We take the ML-estimated bulk modulus of Mn0.96Co0.04O to be 130 GPa.